Estimates from a network trained on simulations for materials that may not exist

Q: What does ML-r2SCAN give for Tb2MgTe4 (space group Fd-3m)?
A: The electronic dielectric permittivity ε_el (r2SCAN meta-GGA) is 7.00.

Task: estimate the ML-r2SCAN result for tetragonal Ho₃Al₂B₃C₆ (space group I4̄2d).
Answer: high-frequency relative permittivity 10.8